Estimates from a network trained on simulations (not simulated directly)

At the ML-DFT (r2SCAN) level, tetragonal Pd5Sb2Sr2 [P4/mmm] shows an ωp of 3.72 eV.